Machine-learning estimates, not calculations

ML-estimated HSE06 run on monoclinic HfO2, C occupying one O site in the first coordination shell of the Cu_Hf substitutional defect finished: pair binding energy (C_O(+6) + Cu_Hf(-2) → C_O–Cu_Hf(+4)) = 4.14 eV
ML-estimated HSE06 run on 3C-SiC, nearest-neighbour configuration of substitutional Te on the C site and one As atom in place of a host C atom finished: binding energy (positive if they attract) (As_C(+1) + Te_C(+2) → As_C–Te_C(+3)) = -1.01 eV
ML-HSE06 run on α-quartz SiO2, Fe_i-Na_i pair (remark: shallow levels aren't counted) finished: transition level above valence band (+1/-1) = 6.44 eV